Surrogate-model predictions

Rb2S(111)/RbF(100) was studied in ML-predicted r2SCAN+rVV10, where its separation work equals 0.2 J m-2.
Within ML-predicted r2SCAN+rVV10, Pm-3m LiTl(110) on F-43m BN(110) (remark: this method failed a lab check: work of separation) is found to have a separation work of 0.9 J m-2.